Machine-learning estimates for real and hypothetical materials (not simulated directly):

We ran ML-DFT-r2SCAN on the (10$\bar{1}$1) surface plane of Ba$_{2}$HfTa$_{2}$O$_{12}$B$_{2}$ (R$\bar{3}$) and found that its VBM depth below vacuum is 6.47 eV.
When Pu$_{4}$Ba$_{2}$Cs$_{6}$Se$_{15}$S (P31m) is calculated with ML-DFT-HSE06, the predicted bandgap energy is 0.87 eV.
We ran ML-r2SCAN+rVV10 on the (100) surface plane of MgBaSbF (P4/nmm) (from the bulk band edges) and found that its VBM depth below vacuum is 3.84 eV.
When a neutral Pt vacancy in Pt9Ag3B5 (P-62m) (Pt-rich) is calculated with ML-DFT-r2SCAN, the ΔE$_{f}$ is 1.29 eV.
When an amorphous SiO$_{2}$/HfO$_{2}$ gate stack with 75% Gd–25% Sn oxide dipole layer is calculated with ML-DFT-r2SCAN (remark: a learned potential made the glass; this method failed a lab check; the HfO2 is largely crystalline), the threshold voltage shift is -0.359 V.
When Fm-3m NdS(100) on I4/mmm Pt2Si(101), fit 3 is calculated with ML-r2SCAN+rVV10 (remark: this method failed a lab check), the work of separation (WoS) is 2.05 J/m².
When Ru at infinite dilution in Sn (I4$_{1}$/amd) is calculated with ML-DFT-r2SCAN, the solution energy E$_{sol}$ (elemental solute reference) is 0.96 eV.
We ran ML-r2SCAN+rVV10 on the (10-14) surface of Rb9Ba12In3Bi6As8 (R-3m) and found that its VBM depth below vacuum is 2.48 eV.
We ran ML-HSE06 with spin-orbit coupling where it matters, over all directions on HgGeF$_{6}$ (Fm$\bar{3}$m) and found that its m$_{e}$* is 0.46 m₀.
We ran ML-r2SCAN+rVV10 on AgInCaSe3 (Pnn2) and found that its m$_{e}$* is 0.181 m₀.
When TiCr$_{2}$O$_{5}$ (P2$_{1}$/m) is calculated with ML-DFT-r2SCAN (remark: without LO-TO splitting), the top zone-centre optical mode is 785 cm^-1.
When CaFe2O4-type La$_{2}$BaO$_{4}$ is calculated with ML-r2SCAN, quasi-harmonic to first order, the r²SCAN orientation-averaged coefficient of linear thermal expansion at 300 K is 12.4 ppm/°C.
When the RuAl(110)–single-layer phosphorene interface is calculated with ML-r2SCAN+rVV10, the work per unit area to rigidly separate the interface is 3.83 J/m².
When NbO on Si(001) is calculated with ML-r2SCAN with HSE06 band edges (remark: this method failed a lab check), the n-type SBH is 0.44 eV.
We ran ML-DFT-r2SCAN on tungsten-molybdenum-nitrogen glass (66 at.% W, 12 at.% Mo and 22 at.% N) (remark: a learned potential made the glass) and found that its E$_{form}$ is 0.17 eV per atom.
We ran ML-r2SCAN+rVV10 on bct In(001)/cubic FeRh(111) (remark: this method failed a lab check) and found that its work of separation (WoS) is 3.13 J/m².
We ran ML-DFT-r2SCAN on Sn$_{4}$NaCu (P2/m) and found that its G-modulus is 17.0 GPa.
When Ga(010) on Hf-ended SrHfO3(101) (orthorhombic perovskite structure) is calculated with ML-r2SCAN+rVV10 (remark: this method failed a lab check), the interfacial cleavage energy is 1.09 J/m².
We ran ML-HSE06 with spin-orbit coupling on Ca(C3)2 (P21/m) and found that its predicted bandgap energy is 0.00 eV.
When the (112) surface plane of Ir$_{2}$MoNi$_{3}$Sr$_{2}$Ba$_{4}$ (I4/mmm) is calculated with ML-DFT-r2SCAN, the surface energy γ is 0.46 J/m².
We ran ML-r2SCAN+rVV10 on a bilayer of LuAgP$_{2}$Se$_{6}$ (remark: this method failed a lab check) and found that its reversible work of separation per unit interface area is 0.256 J/m².
We ran ML-DFT-r2SCAN on a crystalline MoCrC$_{2}$/Al$_{2}$O$_{3}$ gate stack, with 4.5 interfacial O atoms per nm² (remark: a learned potential made the glass) and found that its unrelaxed W$_{ad}$ is 2.05 J/m².
When the Cr$_{Mg}$ defect in Be$_{2}$MgS$_{3}$ (Cc) is calculated with ML-r2SCAN with HSE06 band edges (remark: further charges may be stable), the (1+/0) CTL above the VBM is 1.38 eV.
When GeSn$_{2}$F$_{6}$ (P$\bar{3}$1m) is calculated with ML-DFT-HSE06, the optical dielectric constant is 3.24.
When Li$_{2}$HfO$_{6}$H$_{6}$ (F$\bar{4}$3m) is calculated with ML-DFT-HSE06, the optical dielectric constant is 2.57.
We ran ML-DFT-r2SCAN on Ti$_{2}$MgN$_{3}$ (C2/m) and found that its B$_{0}$ is 248 GPa.
We ran ML-DFT-r2SCAN on Zn$_{2}$IrLi (Fm$\bar{3}$m) and found that its B$_{0}$ is 136 GPa.
We ran ML-r2SCAN+rVV10 on (Te$_{0.51}$Zr$_{0.29}$Hf$_{0.2}$)O$_{2}$ glass (remark: a learned potential made the glass) and found that its E$_{form}$ is -2.33 eV per atom.
We ran an ML model of a dielectric-dependent hybrid + spin-orbit coupling on the interface of β-Ga$_{1.5}$In$_{0.5}$O$_{3}$ with β-Ga$_{2}$O$_{3}$ on a (010) β-Ga$_{2}$O$_{3}$ substrate (remark: this method failed a lab check) and found that its valence band offset of β-In$_{0.5}$Ga$_{1.5}$O$_{3}$ with respect to β-Ga$_{2}$O$_{3}$ is 0.05 eV.
We ran an ML model of a dielectric-dependent hybrid + spin-orbit coupling on the interface of CaHfO$_{3}$ with BaTi$_{0.75}$Zr$_{0.25}$O$_{3}$ on a (001) PbTiO$_{3}$ substrate (remark: this method failed a lab check) and found that its conduction band offset of BaZr$_{0.25}$Ti$_{0.75}$O$_{3}$ with respect to CaHfO$_{3}$ is -2.89 eV.
When amorphous Si37Sc27Al25Ti11 oxynitride with 26% N is calculated with an ML model of a learned potential, the mass density is 3.13 g/cm3.
We ran ML-DFT-r2SCAN on the (101) surface plane of AlZn$_{2}$Sc (Cmcm) and found that its workfunction is 4.08 eV.